Ti2WB2 [P4/mbm] by ML-DFT-r2SCAN => intraband plasma frequency 4.89 eV
Rb2SeCl6 [Fm-3m], at 300 K by ML-r2SCAN+rVV10 => lattice thermal conductivity κl in the absence of isotopic disorder 0.78 W m⁻¹ K⁻¹
SrCa7ScCu11O22 [C2/c] by ML-r2SCAN+U => predicted bandgap energy 0.00 eV
AlGaAs (Al fraction 0.25)/InGaAs (In fraction 0.3125) heterojunction, pseudomorphic on GaAs(001) by ML-HSE06 with spin–orbit coupling (remark: this method failed a lab check) => valence band discontinuity ΔEv (positive if higher in Al0.25Ga0.75As) -0.27 eV
a-Ba0.51Ta0.49O0.832N0.602 by ML-r2SCAN with HSE06's shift (remark: a learned potential made the glass; this method failed a lab check) => predicted band gap energy by the Tauc method 3.50 eV
In0.1875Al0.625Ga0.1875N/GaN heterojunction, pseudomorphic on AlN(0001) by ML-HSE06 with spin–orbit coupling (remark: this method failed a lab check) => valence band discontinuity ΔEv (positive if higher in In0.1875Al0.625Ga0.1875N) -0.21 eV
AcSc3Cd2Te2O12 [P-1], (011) surface by ML-DFT-r2SCAN => γ_surf 0.80 J m-2
NaLi2Bi3S6 [C2/m] by ML-DFT-r2SCAN => effective hole mass 0.64 m0
Rb2Au2SeS [Amm2] by ML-r2SCAN+rVV10 => effective hole mass 1.01 m0
CaZnF4 [I41/amd] by ML-DFT-HSE06 => electronic dielectric constant 2.07
ZrO2/W3V interface by ML-DFT-r2SCAN (remark: a learned potential made the glass; this method failed a lab check) => effective metal work function 4.01 eV
Ba2(GeO3)F2 [Pbcn] by ML-DFT-r2SCAN => me* 0.51 m0
CaAlGeH [P3m1] by ML-DFT-r2SCAN (remark: without LO-TO splitting) => highest-frequency Γ mode without LO–TO splitting 1291 cm⁻¹
γ′-Cu3Al(100)/spinel ZnAl2S4(100) by ML-r2SCAN+rVV10 (remark: this method failed a lab check) => work of separation per unit area 1.09 J m-2
CuSiO3 [Pbca], point defect Cu_{Si}, Δμ at the growth limit of lowest defect ΔHf by ML-r2SCAN with HSE06 band edges (remark: further charges may be stable) => formation energy ΔEf with the Fermi level at the center of the bandgap 2.63 eV
Rb2KGaBi2 [Ibam], point defect Ga_{i} by ML-r2SCAN+rVV10 with HSE06 band edges (remark: further charges may be stable) => trap level Et − Ev (+/0) 0.63 eV